ML-r2SCAN meta-GGA predicts that TlTcZr2 (P4/mmm) has a ΔHf (incl. SOC) of -0.31 eV/atom.